{"formula": "orthorhombic Al4Zn9Ga3Ag8", "sg": "Amm2", "xc": "ML-r2SCAN, from the Fermi surface", "mean intraband plasma frequency [eV]": 5.60}
{"formula": "CaYIr6B4", "sg": "Pmmm", "xc": "ML-DFT-r2SCAN", "unscreened plasma frequency [eV]": 3.77}
{"formula": "tetragonal Hf5VRh4", "sg": "P4/mmm", "xc": "ML-DFT-r2SCAN", "unscreened plasma frequency [eV]": 3.70}
{"formula": "CaLa3Ag3Pd2Au4", "sg": "P4/nmm", "xc": "ML-DFT-r2SCAN", "unscreened plasma frequency [eV]": 3.86}
{"formula": "orthorhombic CaGa2Ag2Ge9Pt4", "sg": "Cmmm", "xc": "ML-DFT-r2SCAN", "unscreened plasma frequency [eV]": 3.45}
{"formula": "cubic Ti8Al2Fe4Si3", "sg": "Pm-3m", "xc": "ML-DFT-r2SCAN", "unscreened plasma frequency [eV]": 1.89}
{"formula": "monoclinic CaSnTe", "sg": "Cm", "xc": "ML-r2SCAN+rVV10", "unscreened plasma frequency [eV]": 2.25}
{"formula": "orthorhombic Zr5C2Bi2", "sg": "Cmce", "xc": "ML-DFT-r2SCAN", "unscreened plasma frequency [eV]": 2.29}
{"formula": "Y4ZnHfAl2", "sg": "R-3m", "xc": "ML-DFT-r2SCAN", "unscreened plasma frequency [eV]": 2.56}
{"formula": "monoclinic Zr8Fe2Cu3Pt3", "sg": "C2", "xc": "ML-DFT-r2SCAN", "unscreened plasma frequency [eV]": 2.09}
{"formula": "Ba2Cu2In", "sg": "Cmmm", "xc": "ML-DFT-r2SCAN", "unscreened plasma frequency [eV]": 3.95}
{"formula": "orthorhombic Mn2LaHfO6", "sg": "Cmmm", "xc": "ML-DFT-r2SCAN", "unscreened plasma frequency [eV]": 2.27}
{"formula": "hexagonal La5Bi3", "sg": "P63/mcm", "xc": "ML-r2SCAN+rVV10", "unscreened plasma frequency [eV]": 2.22}
{"formula": "tetragonal Ti5MoCo4", "sg": "P4/mmm", "xc": "ML-DFT-r2SCAN", "unscreened plasma frequency [eV]": 3.69}
{"formula": "orthorhombic TbNi4Pt", "sg": "Pmma", "xc": "ML-DFT-r2SCAN", "unscreened plasma frequency [eV]": 3.49}
{"formula": "La4Ho3S8", "sg": "P-1", "xc": "ML-r2SCAN+rVV10", "unscreened plasma frequency [eV]": 3.88}
{"formula": "cubic Ti2V2Pd5Au7", "sg": "P-43n", "xc": "ML-DFT-r2SCAN", "unscreened plasma frequency [eV]": 2.33}
{"formula": "orthorhombic W2Ir2InGa", "sg": "Amm2", "xc": "ML-DFT-r2SCAN", "intraband plasma energy at the r2SCAN level [eV]": 3.19}
{"formula": "tetragonal HfSb2", "sg": "I4/mcm", "xc": "ML-DFT-r2SCAN", "unscreened plasma frequency [eV]": 1.75}
{"formula": "tetragonal ScCu2Ge2", "sg": "I4/mmm", "xc": "ML-DFT-r2SCAN", "unscreened plasma frequency [eV]": 4.52}
{"formula": "orthorhombic Ni4PdPt", "sg": "Amm2", "xc": "ML-DFT-r2SCAN", "unscreened plasma frequency [eV]": 5.63}
{"formula": "orthorhombic La4Al4Cu3Ge6", "sg": "Imm2", "xc": "ML-DFT-r2SCAN", "unscreened plasma frequency [eV]": 2.99}
{"formula": "Y6SnS3Se2", "sg": "C2/m", "xc": "ML-r2SCAN+rVV10", "unscreened plasma frequency [eV]": 3.69}
{"formula": "trigonal TaNb3Ga2B2", "sg": "P3m1", "xc": "ML-DFT-r2SCAN", "unscreened plasma frequency [eV]": 3.43}
{"formula": "tetragonal Zr2Pd3AuSn4", "sg": "P-4m2", "xc": "ML-DFT-r2SCAN", "unscreened plasma frequency [eV]": 3.48}
{"formula": "orthorhombic YZrSe2", "sg": "Imm2", "xc": "ML-DFT-r2SCAN", "unscreened plasma frequency [eV]": 1.99}
{"formula": "monoclinic NiBi3S", "sg": "P21/m", "xc": "ML-r2SCAN+rVV10", "unscreened plasma frequency [eV]": 2.95}
{"formula": "rhombohedral ZrRhPd2Ru4", "sg": "R-3m", "xc": "ML-DFT-r2SCAN", "unscreened plasma frequency [eV]": 4.62}
{"formula": "tetragonal Sc10Ni8BiMo3", "sg": "I4/mmm", "xc": "ML-r2SCAN, from the Fermi surface", "mean intraband plasma frequency [eV]": 2.77}
{"formula": "monoclinic Pr4Bi11C22", "sg": "C2/m", "xc": "ML-DFT-r2SCAN", "unscreened plasma frequency [eV]": 3.39}
{"formula": "orthorhombic SrTeGa2", "sg": "Pnma", "xc": "ML-DFT-r2SCAN", "unscreened plasma frequency [eV]": 1.35}
{"formula": "tetragonal Ta3PdCu", "sg": "I4mm", "xc": "ML-DFT-r2SCAN", "unscreened plasma frequency [eV]": 4.31}